Crystal; Space group; Theory; Index of refraction for c-polarized light (589 nm)
LiGaGe2P4; I-42m; ML-r²SCAN+rVV10 shifted to the HSE06 gap; 3.61
tetragonal Zn2ZrSe4; I-42m; ML-r²SCAN shifted to the HSE06 gap; 2.81
monoclinic ScZr(CO3)(PO4); P2_1; ML-r²SCAN shifted to the HSE06 gap; 1.80
orthorhombic Ba3Cr2O7; Cmc2_1; ML-r²SCAN+U shifted to the HSE06 gap; 2.33